Surrogate-model predictions

* zinc-blende CdTe [F-43m], Ti on Cd's site next to interstitial vanadium (V, which isn't a vacancy): surrogate DFT-HSE06 complex binding energy for (Ti_Cd–vanadium_i)^{•} formed from Ti_Cd^{×} + vanadium_i^{•} (positive if bound) 0.48 eV
* β-silicon nitride, In substituting for Si next to S substituting for N: estimated DFT-HSE06 complex binding energy for Fermi level at the conduction band minimum (positive if bound) -0.44 eV
* magnesia (MgO), Ca substituting for Mg next to Li substituting for Mg: estimated DFT-HSE06 complex binding energy for (Ca_Mg–Li_Mg)^{×} formed from Ca_Mg^{×} + Li_Mg^{×} (positive if bound) 0.36 eV
* 2H-molybdenum(IV) sulfide, Cl substituting for S next to Cu substituting for Mo: ML-predicted DFT-HSE06 complex binding energy for neutral defects (positive if bound) 1.86 eV
* gallium(III) nitride (GaN), Sc substituting for Ga next to Ti substituting for Ga: ML-estimated DFT-HSE06 complex binding energy for neutral defects (positive if bound) 0.13 eV
* monoclinic hafnium dioxide [P2_1/c, No. 14], F substituting for O next to a C interstitial: surrogate DFT-HSE06 complex binding energy for (F_O–C_i)′′′ formed from F_O^{×} + C_i′′′ (positive if bound) 1.76 eV
* beta-gallia, N substituting for O next to Sn substituting for Ga: estimated DFT-HSE06 complex binding energy for Fermi level in the middle of the gap (positive if bound) 0.38 eV
* 3C-silicon carbide, P substituting for Si next to a Mn interstitial: surrogate DFT-HSE06 complex binding energy for Fermi level at the valence band maximum (positive if bound) -1.16 eV
* IGZO (InGaZnO4) [P2/m, No. 10], Be substituting for Ga next to Mg substituting for In, modeled as an ordered alloy: ML-predicted DFT-HSE06 complex binding energy for (Be_Ga–Mg_In)^{×} formed from Be_Ga^{×} + Mg_In^{×} (positive if bound) 0.33 eV
* Cu2O [Pn-3m], P on O's site next to interstitial Mn: ML-DFT-HSE06 complex binding energy for Fermi level at the conduction band minimum (positive if bound) 0.52 eV
* HfZrO4 [Pc], As on Zr's site next to Lu on Zr's site, an ordered alloy: surrogate DFT-HSE06 complex binding energy for (As_Zr–Lu_Zr)′′′′ formed from As_Zr′′′ + Lu_Zr′ (positive if bound) -0.22 eV
* aluminum nitride (AlN), C substituting for N next to a N interstitial: ML-predicted DFT-HSE06 complex binding energy for Fermi level at the conduction band minimum (positive if bound) -1.2 eV
* c-indium sesquioxide, Re substituting for In next to Se substituting for O: ML-estimated DFT-HSE06 complex binding energy for (Re_In–Se_O)^{••••••} formed from Re_In^{••••} + Se_O^{••} (positive if bound) -1.91 eV
* gallium(III) arsenide (GaAs), antisite As on the Ga sublattice next to a K interstitial: ML-estimated DFT-HSE06 complex binding energy for (As_Ga–K_i)^{••} formed from As_Ga^{•} + K_i^{•} (positive if bound) -0.23 eV
* cubic boron arsenide, Cu substituting for B next to La substituting for B: ML-DFT-HSE06 complex binding energy for neutral defects (positive if bound) 0.45 eV
* disilicon dinitride oxide (Si2N2O) [Cmc2_1, No. 36], S substituting for O next to a Cr interstitial: ML-DFT-HSE06 complex binding energy for (S_O–Cr_i)′′ formed from S_O^{×} + Cr_i′′ (positive if bound) 0.93 eV
* hexagonal La2O3 [P-3m1], F on O's site next to Ga on O's site: ML-estimated DFT-HSE06 complex binding energy for (F_O–Ga_O)′′ formed from F_O^{•} + Ga_O′′′ (positive if bound) 0.9 eV
* monoclinic zirconium oxide [P2_1/c, No. 14], Se substituting for O next to Te substituting for O: ML-estimated DFT-HSE06 complex binding energy for (Se_O–Te_O)^{••} formed from Se_O^{×} + Te_O^{••} (positive if bound) 1.14 eV
* cubic Y2O3 [Ia-3], C on O's site next to interstitial C: surrogate DFT-HSE06 complex binding energy for Fermi level in the middle of the gap (positive if bound) 4.3 eV
* germanium (Ge), N substitutional next to a Ru substitutional: ML-DFT-HSE06 complex binding energy for neutral defects (positive if bound) 1.5 eV
* ZrSiO4 [I41/amd], Be on Zr's site next to Br on O's site: ML-DFT-HSE06 complex binding energy for (Be_Zr–Br_O)^{•} formed from Be_Zr^{×} + Br_O^{•} (positive if bound) 2.18 eV
* anatase TiO2 [I41/amd], Cu on Ti's site next to interstitial Cr: estimated DFT-HSE06 complex binding energy for Fermi level in the middle of the gap (positive if bound) 1.89 eV
* α-quartz silicon dioxide, N substituting for O next to a missing Si atom: ML-DFT-HSE06 complex binding energy for (N_O–V_Si)^{•} formed from N_O^{•} + V_Si^{×} (positive if bound) 4.84 eV
* fluorite calcium fluoride, Sn substituting for Ca next to a missing F atom: ML-DFT-HSE06 complex binding energy for (Sn_Ca–V_F)′ formed from Sn_Ca′ + V_F^{×} (positive if bound) 1.89 eV
* silicon (Si), Co interstitial next to a Cr interstitial: surrogate DFT-HSE06 complex binding energy for (Co_i–Cr_i)^{••} formed from Co_i^{•} + Cr_i^{•} (positive if bound) -0.09 eV
* zinc(II) selenide (ZnSe), C interstitial next to a H interstitial: estimated DFT-HSE06 complex binding energy for (C_i–H_i)^{•} formed from C_i^{×} + H_i^{•} (positive if bound) 1.18 eV
* CuAu-I ordered InGaAs2 [P-4m2, No. 115], Ge substituting for Ga next to N substituting for As, modeled as an ordered alloy: ML-estimated DFT-HSE06 complex binding energy for neutral defects (positive if bound) -0.09 eV
* tetragonal rutile stannic oxide, Li interstitial next to a Na interstitial: surrogate DFT-HSE06 complex binding energy for (Li_i–Na_i)^{••} formed from Li_i^{•} + Na_i^{•} (positive if bound) -0.2 eV
* BN [F-43m], Ga on B's site next to interstitial K: estimated DFT-HSE06 complex binding energy for (Ga_B–K_i)^{•} formed from Ga_B^{×} + K_i^{•} (positive if bound) 0.16 eV
* gallium(III) phosphide (GaP), In substituting for Ga next to Mg substituting for Ga: ML-predicted DFT-HSE06 complex binding energy for (In_Ga–Mg_Ga)′ formed from In_Ga^{×} + Mg_Ga′ (positive if bound) 0 eV
* sapphire (aluminium oxide), Li substituting for Al next to Zr substituting for Al: ML-estimated DFT-HSE06 complex binding energy for (Li_Al–Zr_Al)′′ formed from Li_Al′′ + Zr_Al^{×} (positive if bound) 0.32 eV
* rutile germanium oxide, Ta substituting for Ge next to a missing O atom: estimated DFT-HSE06 complex binding energy for Fermi level at the conduction band minimum (positive if bound) 0.16 eV